Approximate values: calculated results with some random noise added.

The electron barrier from PbBi2Te4 into WSe2 for the 2D heterostructure WSe2/PbBi2Te4, according to approximate r2SCAN+rVV10 with HSE06 band edges, is about 1.7 eV.
The interfacial segregation energy relative to bulk Si0.75Ge0.25 obtained with approximate r2SCAN for S incorporated on Ge or Si sites at the boundary between the Si0.75Ge0.25 layer and the underlying Si(110) (0.6×10¹⁴ atoms/cm²) (remark: the alloy is an ordered stand-in) is 0.04 eV.
Method: approximate HSE06; property: binding energy Eb for Mg_{Si}′ + S_{O}^× -> (Mg_{Si}–S_{O})′ (isolated defects minus complex); structure: Mg on Si's site next to S on O's site in alpha-quartz SiO2 (P3221); value: about 2.01 eV.
Next is the F–vacancy pair moving on the O sublattice in rhombohedral lanthanum aluminate (No. 167, charge state +3) (remark: The guest and the vacancy have formal charges of one sign, so they may repel, and be kept together only by the definition), where approximate HSE06 puts the maximum E_saddle among steps that move the dopant at 0.52 eV.
For reference, the approximate HSE06 charge-state transition level (−/3−) referenced to the VBM for the Hf-O pair (Hf_{La}–O_{i}) in hexagonal lanthanum oxide (No. 164) (remark: the host may rearrange around Hf_La–O_i(-3)) is about 4.5 eV.
Checked the approximate r2SCAN energy barrier for three-dimensional migration for Ar_{i} diffusion in zincblende zinc telluride (No. 216, charge state 0) and got 0.84 eV.
The approximate HSE06 interface segregation energy E_seg with respect to bulk Si for interstitial copper at the interface of germanium grown on (110)-oriented silicon (1.59×10¹⁴ atoms/cm²) (remark: another sort of site lies lower) is 0.0 eV.
Method: approximate HSE06; property: hole barrier from In0.5Ga0.5P into GaAs; structure: the junction between the In0.5Ga0.5P layer and the underlying (001)-oriented GaAs; value: -0.4 eV.
For the charge-state transition level (+/0) referenced to the VBM of an oxygen divacancy (Va_{O}–Va_{O}) in rhombohedral lanthanum aluminate (No. 167), approximate HSE06 yields 4.0 eV.
The E_f^vac obtained with approximate r2SCAN for Pt migration by the vacancy mechanism in Ru (P63/mmc, hcp, on Ru's site, paired with a vacancy of Ru) is 3.39 eV.
